Calculated results with some random noise added

| crystal | case | method | binding energy for all-neutral constituents [eV] |
|---|---|---|---|
| polar orthorhombic HfO2 | nearest-neighbor pair of tantalum substituting for hafnium and silicon substituting for hafnium | approximate HSE06 | 0.14 |